BeAl2TiN4 [Pc] by ML-r2SCAN meta-GGA -> bulk modulus 199 GPa